Calculated results with some random noise added

approximate HSE06 run on bulk hexagonal BN, C_N substitution paired with an extra, interstitial H atom finished: equilibrium binding energy at mid-gap = 2.8 eV
approximate HSE06 run on alpha-Al2O3, nearest-neighbour pair of a single N atom replacing O and the N_O substitutional defect finished: E_B (neutral) = 1.32 eV
approximate HSE06 run on diamond cubic Si in Fd-3m, Au on Si's site next to interstitial O finished: complex binding energy, Au_Si(+1) + O_i(0) → Au_Si–O_i(+1) = 0.35 eV
approximate HSE06 run on β-Ga2O3, complex of calcium on the gallium site and substitutional nitrogen on the oxygen sublattice finished: defect-pair binding energy for Ca_Ga(-1) + N_O(0) → Ca_Ga–N_O(-1) = -0.74 eV